Estimates from a network trained on simulations (not first-principles results).

Within ML-r2SCAN, Zn₂Pt₄AlSn₃ (P4̄m2) is found to have an absorption of a small sphere in water (400 to 700 nm) of 22.1 μm²/μm³.

Ba₂CaGa (Amm2) was studied in ML-r2SCAN, where its reflectance (633 nm) equals 53.5 %.

Within ML-r2SCAN, HfVSi (P4/nmm) is found to have a reflectance (650 nm) of 55.2 %.

YGaCo4 (F-43m) was studied in ML-r2SCAN, where its reflectance (dip in reflectance) equals 51.1 %.

GaAs3O9 (P21/c) was studied in ML-r2SCAN shifted to the HSE06 gap, where its refractive index at long wavelengths equals 1.71.

Ba₄Te₃O (P2/c) was studied in ML-r2SCAN+rVV10, where its elastic constant (C12) equals 23 GPa.

Within ML-r2SCAN, MoNi14Ge (P4/mmm) is found to have a magnetisation of 0.400 T.

ZnScNb₂Sb₅ (Cm) was studied in ML-r2SCAN, where its density equals 7.29 g/cm³.

MgMn₇Al₄SnPd₇ (Pm) was studied in ML-r2SCAN, where its resistivity times mean free path along best axis equals 16.3 ×10⁻¹⁶ Ω m².

Within ML-GW (G0W0@r2SCAN), GaF₃ (Fd3̄m) is found to have an estimated least direct gap with spin-orbit coupling of 9.06 eV.

Ba₅Ca₄Cu (P6̄2m) was studied in ML-r2SCAN, where its spin polarisation of current equals 2 %.

TiAu₄Sn (F4̄3m) was studied in ML-r2SCAN, where its reflectance (450 nm) equals 59.3 %.

MnCuSc₄ (Cmcm) was studied in ML-r2SCAN, where its reflectance (450 nm) equals 44.3 %.

Within ML-r2SCAN, La₃Ni₂Co₂ (C2/m) is found to have an interband ε2 (1 eV) of 38.9.

Within ML-r2SCAN+rVV10, a Ni(001) coating on N-terminated Ta₂N(1̄21̄1) (ε-Fe2N structure) (remark: this method failed a lab check) is found to have a work of adhesion (at most twice the metal's surface energy) of 3.99 J/m².

Tb3GaN2 (I4/mmm) was studied in ML-r2SCAN, where its reflectance (633 nm) equals 41.8 %.

Na2SrThF8 (C2) was studied in ML-r2SCAN shifted to the HSE06 gap, where its refractive index at long wavelengths equals 1.475.

Mo₉O₂₆F₂ (Cm) was studied in ML-r2SCAN+rVV10, where its magnetic moment equals 0.000 μB/atom.

Y₃RhPt₂Al₂Ge (Amm2) was studied in ML-r2SCAN, where its interband ε2 (0.75 eV) equals 33.1.

Within ML-r2SCAN+rVV10 with HSE06 band edges, Pm-3m SrHg(110) on Fm-3m CaF2(111), fit 2 (remark: this method failed a lab check) is found to have a hole barrier of 7.61 eV.

Within ML-r2SCAN+rVV10, Zn₂Sn₂Sb₃N (C2) is found to have an elastic constant (C33) of 99 GPa.

Ni(001) on Ru-ended RuSi(111) (caesium chloride structure) was studied in ML-r2SCAN+rVV10 (remark: this method failed a lab check), where its work of adhesion (at most twice the metal's surface energy) equals 4.10 J/m².

PrVO4 (I41/amd) was studied in ML-r2SCAN shifted to the HSE06 gap, where its refractive index at 589 nm (across c) equals 1.97.

Sc₃C₄ (P4/mcc) was studied in ML-r2SCAN, where its highest plasma frequency equals 2.58 eV.

Within ML-r2SCAN+rVV10, Sr₂CdAg₄P₁₀ (P1̄) is found to have a magnetic moment of 0.000 μB/atom.

KZnF₃ (P6₃/mmc) was studied in ML-r2SCAN, where its electron Frohlich coupling equals 4.4.

Ag₂GaAlO₄ (I4̄) was studied in ML-r2SCAN, where its vibrational free energy (298 K) equals 19 meV/atom.

Within ML-r2SCAN, Zr2Mg4In3Ga (P-4m2) is found to have a density of 5.47 g/cm³.

Within ML-r2SCAN+rVV10, Y₄Se₃ (R3̄m) is found to have a lowest plasma frequency of 1.84 eV.

C₅H₆Pa₂O₄ (C2/c) was studied in ML-r2SCAN + SOC, where its valence spin splitting coefficient α equals 0.0000 eV Å.

Within ML-r2SCAN+rVV10 with HSE06 band edges, Pbam Pb3O4(110) on P-3m1 HfS2(0001) is found to have a conduction offset (film less substrate) of 0.81 eV.

a rhombohedral BaTiF₆(011̄2)/rhombohedral BaGeF₆(101̄0) junction was studied in ML-r2SCAN+rVV10, where its interface dipole equals -0.06 eV.